Surrogate-model predictions

β-Al1.25Ga0.75O3/β-Al0.5Ga1.5O3 heterostructure on β-Al1.5Ga0.5O3(001)
functional: an ML model of a dielectric-dependent hybrid+SOC
remark: this method failed a lab check
valence band offset of β-Al1.25Ga0.75O3 with respect to β-Al0.5Ga1.5O3: -0.2 eV

BiSc0.5In0.5O3/bismuth scandate heterostructure on Ba0.5Pb0.5Hf0.75Sn0.25O3(001)
functional: an ML model of a dielectric-dependent hybrid+SOC
remark: this method failed a lab check
valence band offset of BiSc0.5In0.5O3 with respect to BiScO3: 0.0 eV